In place of calculations or measurements, all entries below give a machine-learned model's estimate of what the named method would yield. Some random noise has been added.

If surrogate r2SCAN is used for an interface between Pb and Si(001) containing interstitial Mo (remark: an idealized interface), the resulting bulk-to-interface transfer energy (dopant energy at the best interface site minus that in the semiconductor) is about -0.7 eV.
The short answer is that the surrogate r2SCAN bulk-to-interface segregation energy for one Ta atom in an interstitial position at an interface site in the Hf2Cu/Si(110) stack (remark: an idealized interface) is about -2.0 eV.
Question: For substitutional Sn on the Si site located at the Si(001)/amorphous HfSiO4 boundary (remark: an idealized interface; a learned potential made the glass), what is the interface segregation energy (lowest-energy interface site minus semiconductor bulk site) in surrogate r2SCAN? Answer: -0.1 eV.
The solute segregation energy (energy with the dopant at its preferred interface site less that with it in the semiconductor) that surrogate r2SCAN assigns to substitutional Al on the Si site at the plane of contact between amorphous Al2Hf2O7 and Si(001) (remark: an idealized interface; a learned potential made the glass) is -1.3 eV.
The surrogate r2SCAN result for the dopant segregation energy (positive if the dopant prefers the semiconductor interior to every interface site) of an interstitial Hf atom at the interface between Mo3Si and Si(111) (remark: an idealized interface) is about -2.21 eV.
The surrogate r2SCAN result for the segregation energy (energy change on moving the dopant from inside the semiconductor to its most stable interface site) of a single C atom replacing Si where Re (hcp) meets Si(110) (remark: an idealized interface) is about -0.36 eV.
The segregation energy (dopant energy at the best interface site minus that inside the semiconductor) for an interface between amorphous HfO2 and Si(001) containing interstitial W (remark: an idealized interface; a learned potential made the glass), according to surrogate r2SCAN, is about 0.01 eV.
At the surrogate r2SCAN level, the segregation energy (best interface site versus semiconductor bulk, negative values favour pile-up) for the PtSn2/Si(001) heterointerface hosting substitutional Zn (remark: an idealized interface) is -1.84 eV.
Turning to the Na interstitial where Zr2Si meets Si(111) (remark: an idealized interface), the surrogate r2SCAN solute segregation energy (energy with the dopant at its preferred interface site less that with it in the semiconductor) amounts to about -0.5 eV.
The entry for one B atom in place of a host Si atom in the interfacial region of Ga/SiGe(001) (remark: an idealized interface) records the surrogate r2SCAN dopant segregation energy (positive if the dopant prefers the semiconductor interior to every interface site) as -0.2 eV.
For Au at an interstitial site placed at the Pt2Ge-on-Ge(111) interface (remark: an idealized interface), surrogate r2SCAN gives the interfacial dopant segregation energy as about -1.5 eV.
